Learned estimates of DFT results for materials that may not exist (not simulated directly).

Compound & Theory & Interface energy per unit area [J/m²] \\
\hline
PtGe₂/AlN(0001̄) interface & ML-DFT (r2SCAN) & 1.77 \\